{"formula": "Zr3CrFe2CoGe6Pd9", "sg": "P2/m", "xc": "ML-r2SCAN, from the Fermi surface", "mean plasma frequency [eV]": 2.22}
{"formula": "crystalline Ru on amorphous HfSiO4 with 7 O/nm² between them", "xc": "ML-r²SCAN", "remark": "a learned potential made the glass; this method failed a lab check", "effective work function [eV]": 5.90}
{"formula": "Co₅MnTi₄", "sg": "P4/mmm", "xc": "ML-r²SCAN", "plasma frequency [eV]": 3.49}
{"formula": "RhInLa₂O₆(011) slab", "sg": "P2₁/c", "xc": "ML-r²SCAN", "surface energy [J/m²]": 1.49}
{"formula": "BaBiO₃(010)/ZnTe(100) heterointerface", "xc": "ML-r2SCAN+rVV10 with HSE06 band edges", "valence offset (film less substrate) [eV]": -0.36}
{"formula": "Si(111) with a Ni₂Ge overlayer", "xc": "ML-r2SCAN with HSE06 band edges", "remark": "this method failed a lab check", "electron barrier [eV]": 0.51}
{"formula": "amorphous La2O3 on Ge", "xc": "ML-r2SCAN with hybrid band edges", "remark": "a learned potential made the glass; this method failed a lab check", "electron barrier [eV]": 2.72}
{"formula": "Zr2AtBr5", "sg": "Amm2", "xc": "ML-r2SCAN+rVV10", "hole mass [m_e]": 0.35}
{"formula": "amorphous 85.4Al₂O₃-8.7La₂O₃-5.8SiO₂ (mol%)", "xc": "ML-r2SCAN+rVV10", "remark": "a learned potential made the glass", "density [g/cm³]": 3.54}
{"formula": "lithium hydroxide chloride", "sg": "Pnma", "xc": "ML-r²SCAN", "mean electron mass [electron masses]": 0.54}
{"formula": "amorphous 85SiO₂-12MgO-3CaO (mol%)", "xc": "ML-r2SCAN+rVV10", "remark": "a learned potential made the glass", "formation energy [eV/atom]": -2.97}
{"formula": "SnCuPdSr", "sg": "R3m", "xc": "ML-r²SCAN", "plasma frequency [eV]": 5.43}